Neural-network predictions for real and hypothetical materials

Compound	Method	Free energy of grain boundary segregation [eV]
In in the Ag matrix (T = 550 K)	ML-DFT-r2SCAN	-0.13
Te in the Al matrix (T = 400 K)	ML-DFT-r2SCAN	-1.10
Zr in the Ti matrix (T = 400 K)	ML-DFT-r2SCAN	-0.17
I in the Pt matrix (T = 550 K)	ML-DFT-r2SCAN	-1.04
Mg in the Ta matrix (T = 550 K)	ML-DFT-r2SCAN	-0.64
Cd in the Ni matrix (T = 900 K)	ML-DFT-r2SCAN	-0.72
Bi in the Cu matrix (T = 500 K)	ML-DFT-r2SCAN	-1.04
Pd in the Al matrix (T = 450 K)	ML-DFT-r2SCAN	-0.39
Ti in the Cu matrix (T = 750 K)	ML-DFT-r2SCAN	-0.43
Se in Mo at 900 K	ML-DFT-r2SCAN	-1.41
Mn in the Al matrix (T = 600 K)	ML-DFT-r2SCAN	-0.09
Li in the Cu matrix (T = 550 K)	ML-DFT-r2SCAN	-0.24